Estimates, from a fitted model

# ML-estimated heat of formation [eV/atom]; ML-estimated volume per atom V₀ [Å³]
Cs2ThBr6 = -2.15 37.9
U3Mo2C4 = -0.40 14.01
Th5N6 = -1.97 17.00
K2RbPuMnCl9 = -2.13 28.9
O6Ti2.1U0.9 (C2/m) = -3.42 12.29
Na6U4MoO17 = -2.87 14.24
Th2Ce3 = -0.07 33.1
Al3Th = -0.42 21.5
S8Sn3Th = -0.89 23.7
PaI5 = -1.01 43.4
Lu0.1Pu0.9Cl1.92 = -2.36 26.1
UCs8Se8 = -1.40 41.7
UWO5 = -2.86 13.95
As3U5 = -0.74 22.9
ErPa4 = -0.05 26.2
UP4Mn3O5 = -1.84 13.94